Throughout this document, values are a machine-learned model's estimates of what the named functional would produce, not calculations or measurements. Some random noise has been added.

In the ML-estimated r2SCAN+rVV10 description of the La(111)/TaB(111) stack with nitrogen at an areal density of 11.8 nm^-2 between the layers (remark: this method has passed no lab check, and failed one on pairs that react), the work of separation (relaxed, with the impurity staying on whichever surface gives the lower energy) is about 2.6 J/m^2.
At the ML-estimated HSE06 level, the binding energy of the complex (neutral defects, energy cost of separating the pair) for the Hf-Cl pair (Hf_Zr–Cl_i) in monoclinic ZrO2 (P2_1/c, #14) is about 0.89 eV.
Our ML-estimated r²SCAN estimate of the relaxed separation work for an overlayer of Ga(010) on VN(110) with 6.8 atoms of sulfur per square nanometre at the buried interface (remark: not checked against measurements) is 1.4 J/m^2.
Turning to a single germanium atom replacing Si sitting between the Os film and the Si(111) surface (remark: an idealized interface), the ML-estimated r²SCAN bulk-to-interface transfer energy (dopant energy at the best interface site minus that in the semiconductor) amounts to 0.14 eV.
System: the BP3V cluster in diamond cubic silicon (Fd-3m, #227); functional: ML-estimated HSE06; full dissociation energy (cost of separating the cluster into a vacancy and individual dopants, all neutral): 6.1 eV.
ML-estimated HSE06 | a vacancy decorated with three Mg and one In on adjacent substitutional sites in α-Ge | vacancy-dopant cluster binding energy (amount by which the neutral cluster lies below all its isolated neutral parts) | about 4.6 eV
Going by ML-estimated HSE06, the binding energy (positive if they attract) (between neutral defects) for the Sb-Zr pair (SbO–ZrAl) in θ-aluminium oxide (C2/m) should be about 2.6 eV.
Going by ML-estimated HSE06, the binding energy (positive if they attract) (between neutral defects) for the vacancy–sulfur complex (Va_P–S_i) in GaP should be about 6.11 eV.
Q: What is the ML-estimated HSE06 E$_{bind}$ (neutral defects, isolated defects minus complex) for the Fe-Cr pair (Fe$_{i}$–Cr$_{Si}$) in zinc-blende Si$_{0.5}$Ge$_{0.5}$ (F$\bar{4}$3m, No. 216, ordered arrangement of the alloy atoms)? A: about 2.2 eV.
